Surrogate-model predictions

Q: What does estimated HSE06 give for Cr_Si–Na_i in silicon-I?
A: The E_bind (isolated defects minus complex) for Fermi level at the valence band maximum is -0.26 eV.

Q: What does estimated r2SCAN give for interstitial tantalum diffusion in cubic ZnSe (zinc(II) selenide) [F-43m, #216] (zinc-blende, q=+4)?
A: The migration barrier is 1.58 eV.

Task: estimate the ML-predicted HSE06 result for In_Al–Zr_Al in α-aluminium oxide (remark: shallow levels aren't counted).
Answer: charge-state transition level (-1/0) referenced to the VBM 6.54 eV

Task: estimate the ML-estimated HSE06 result for Se on Si's site next to interstitial Fe in 4H-SiC [P63mc].
Answer: E_bind (isolated defects minus complex) for Se_Si⁺¹ + Fe_i⁰ → (Se_Si-Fe_i)⁺¹ 0.61 eV

Task: estimate the surrogate HSE06 result for Ni_Ga–O_i in monoclinic gallia.
Answer: E_bind (isolated defects minus complex) for neutral pair from neutral constituents 0.85 eV

Q: What does surrogate HSE06 give for Cu on Ga's site next to Sr on Ga's site in zinc-blende GaAs [F-43m]?
A: The E_bind (isolated defects minus complex) for Cu_Ga⁻² + Sr_Ga⁻¹ → (Cu_Ga-Sr_Ga)⁻³ is -0.41 eV.

Task: estimate the ML-HSE06 result for Si_O–F_i in monoclinic hafnium dioxide.
Answer: E_bind (isolated defects minus complex) for Si_O⁺⁴ + F_i⁻¹ → (Si_O-F_i)⁺³ 2.54 eV

Task: estimate the surrogate HSE06 result for Mo on Zr's site next to Re on Zr's site in monoclinic ZrO2 [P21/c] (remark: shallow levels aren't counted).
Answer: charge-state transition level (-1/0) referenced to the VBM 4.37 eV

Task: estimate the estimated HSE06 result for Ti_Si–Zr_Si in β-silicon nitride.
Answer: E_bind (isolated defects minus complex) for Ti_Si⁻¹ + Zr_Si⁻² → (Ti_Si-Zr_Si)⁻³ -0.39 eV

Task: estimate the ML-estimated HSE06 result for In on Ga's site next to Na on Ga's site in wurtzite GaN [P63mc].
Answer: E_bind (isolated defects minus complex) for In_Ga⁰ + Na_Ga⁰ → (In_Ga-Na_Ga)⁰ 0.04 eV

Q: What does surrogate HSE06 give for Na on Si's site next to Sn on Zr's site in ZrSiO4 [I41/amd]?
A: The E_bind (isolated defects minus complex) for neutral pair from neutral constituents is 0.64 eV.

Task: estimate the estimated r2SCAN result for N migration by the vacancy mechanism in In2O3 [Ia-3] (bixbyite, on O's site, paired with a vacancy of O, charge +3).
Answer: migration barrier 1.45 eV